Estimated by a model fitted to DFT

Calculations on TaMoN(001) deposited on TiB2(10-12) with estimated r2SCAN+rVV10 yield a work of separation of 3.18 J/m².
With estimated r2SCAN+rVV10, we obtain for V8N(110) deposited on cubic SrZrO3(100) (remark: this method failed a lab check: work of separation) a work of separation of 2.51 J/m².
Calculations on CuInTe2(110) deposited on SrS(100) with estimated r2SCAN+rVV10 yield a work of separation of 0.39 J/m².
Calculations on Rh(111) on VC(001) (rock salt structure) with estimated r2SCAN+rVV10 (remark: this method has passed no lab check, and failed one on pairs that react) yield a work of separation of 3.5 J/m².
Calculations on Fm-3m LaS(100) on I-43d Cu15Si4(100) with estimated r2SCAN+rVV10 yield a work of separation of 1.72 J/m².
Calculations on I4/mmm MoSi2(101) on Pm-3m TbZn(110) with estimated r2SCAN+rVV10 yield a work of separation of 3.06 J/m².
Calculations on BeSe(110) deposited on FeSi(110) with estimated r2SCAN+rVV10 yield a work of separation of 0.83 J/m².
With estimated r2SCAN+rVV10, we obtain for La(111)/RuB2(110) (remark: this method has passed no lab check, and failed one on pairs that react) a work of separation of 3.06 J/m².